Ag2 In2 Mo3 O16 Se3 (P-3m1, #164), Mo_{In} defect
functional: ML-r²SCAN with HSE06 band edges
remark: further charges may be stable
transition level above valence band (+1/0): 2.09 eV

Cd1 S2 Zn1 (Pmn2₁, #31), Al_{Zn} defect
functional: ML-hybrid DFT (HSE06)
remark: further charges may be stable
transition level above valence band (+1/0): 2.55 eV